Estimated by a model fitted to DFT

estimated HSE06 predicts that the Sr-on-Ga substitution and Ca at a site normally held by Ga side by side in zinc-blende GaAs (F-43m) has a complex binding energy for total charge +1 of 0.38 eV.
ML-predicted r2SCAN predicts that Ta(i) in charge state +3 in rhombohedral LaAlO3 has a migration barrier of 1.85 eV.
ML-estimated HSE06 gives the N vacancy beside a Cl atom occupying a N site in wurtzite AlN (P63mc) (remark: shallow levels aren't counted) a ε(+5/+3) − E_V of 0.21 eV.
ML-estimated HSE06 predicts that Cu occupying one Hf site paired with B at a site normally held by Si at nearest-neighbour distance in HfSiO4 (I41/amd) (remark: shallow levels aren't counted) has a E(+1/0) − E_VBM of 0.54 eV.
ML-predicted HSE06 predicts that the nearest-neighbour pair of an extra K atom between lattice sites and Ni at an interstitial site in monoclinic HfO2 has a binding energy with pair and constituents neutral of 0.69 eV.
estimated HSE06 gives the B_Ge-Ca_Ge pair in SiGe, ordered as zinc blende (the real alloy is random) (remark: shallow levels aren't counted) a transition level above valence band (-2/-3) of 1 eV.
ML-predicted HSE06 predicts that the Ga_Ge-Zn_Ge pair in α-Ge (remark: shallow levels aren't counted) has a transition level above valence band (-2/-3) of 0.5 eV.
ML-estimated r2SCAN predicts that N_Si + V_Si complex [0] in SiC (3C) has a migration energy of 5.66 eV.